| Formula | Symmetry | Functional | Static dielectric constant |
|---|---|---|---|
| SrCaP2 | P-62m | ML-r2SCAN | 11.7 |
| SbPO5 | P2_12_12_1 | ML-HSE06 | 6.8 |
| TlPCl6 | P4_332 | ML-r2SCAN | 8.3 |
| Li2F3 | C2/c | ML-r2SCAN and HSE06 | 9.5 |
| PuBr3 | P63/m | ML-r2SCAN and HSE06 | 10.0 |
| BaGe(BO3)2 | R-3 | ML-r2SCANh | 9.7 |
| GdLuS3 | Cmcm | ML-r2SCAN | 19.3 |
| Ca3As2O8 | Cmce | ML-r2SCAN0 | 10.5 |